# Predictions of a model fitted to DFT for known or invented materials

crystal & space group & system & theory & remark & donor level (+/0) above Ev [eV] \\
\hline
C16H13ClO2 & P1 & O vacancy & ML-HSE06 & further charges may be stable & 0.63 \\
GaAl3N4 & #215 & interstitial Al (Al_i) & ML-r2SCAN with HSE06 band edges & further charges may be stable & 4.31 \\